Approximate values from a learned model (not calculations).

With ML-HSE06 with spin–orbit coupling, we obtain for InAs/Hg0.625Zn0.375S0.75Te0.25 on In0.6875Al0.3125Sb(001) (remark: this method failed a lab check) an E<sub>c</sub>(Hg<sub>0.625</sub>Zn<sub>0.375</sub>S<sub>0.75</sub>Te<sub>0.25</sub>) - E<sub>c</sub>(InAs) of 0.01 eV. With ML-r²SCAN, we obtain for In<sub>4</sub>O<sub>14</sub>Ru<sub>3</sub>Sr [C2, No. 5] a shear modulus μ of 81 GPa. Calculations on a-(Sc<sub>2</sub>O<sub>3</sub>)<sub>0.55</sub>(SiO<sub>2</sub>)<sub>0.217</sub>(TiO<sub>2</sub>)<sub>0.14</sub>(MgO)<sub>0.093</sub> with an ML model of a learned potential yield a density of 3.62 g/cc. Calculations on CoBi4Mn2Si8 [I-4m2] with ML-r²SCAN yield an electrical resistivity at 300 K of 73 μΩ-cm. Calculations on YSb/Si(100), with Ba segregation with ML-r²SCAN yield an interface energy of 0.79 J/m^2. With ML-r²SCAN, we obtain for the InPt–a-ZrO<sub>2</sub> interface (remark: a learned potential made the glass) an unrelaxed W<sub>sep</sub> of 0.88 J/m^2. Calculations on Ta on the Zn site (Ta<sub>Zn</sub>) in Be<sub>2</sub>Se<sub>3</sub>Zn [Cc, No. 9] with ML-r2SCAN with HSE06 band edges (remark: further charges may be stable) yield an E(0/-) - E<sub>VBM</sub> of 3.05 eV. Calculations on the Li<sub>3</sub>S<sub>8</sub>Sc<sub>3</sub>Ti(0001) surface [R-3m, No. 166] with an ML model of the study of adsorption in HSE06 (starting from r2SCAN's structures) yield a DFT-HSE06 adsorption energy of atomic nitrogen of 2.26 eV.